# Surrogate-model predictions for possibly hypothetical materials

Ti3Ga2Mo4Ir4 (R-3m) by ML-r²SCAN → plasma frequency 2.73 eV